Machine-learning estimates for possibly hypothetical materials (not first-principles results):

* Pnma Ru4Si3(001) on C2/m Lu2Si2O7(010): ML-r2SCAN+rVV10 with HSE06 band edges (remark: this method failed a lab check) n-SBH 2.8 eV
* C2/c Pd5B2(100) on R3m GeTe(11-20): ML-r2SCAN+rVV10 with HSE06 band edges (remark: this method failed a lab check) n-SBH 0.7 eV
* Pnma Pd3B(010) on Pnma Cd2GeAs4(001), fit 3: ML-r2SCAN+rVV10 with HSE06 band edges (remark: this method failed a lab check) n-SBH 0.6 eV
* Fm-3m TaN(100) on Pnma SnS(100): ML-r2SCAN+rVV10 with HSE06 band edges (remark: this method failed a lab check) n-SBH 0.0 eV